ML estimates for materials that may not exist (not simulated directly).

Within ML-r2SCAN, Zn2Ho3Si [No. 62] is found to have a cohesive energy of the solid of 4.0 eV atom⁻¹.
Within ML-r2SCAN, Ti2PoRh [Fm-3m] is found to have a cohesive energy of the solid of 4.6 eV atom⁻¹.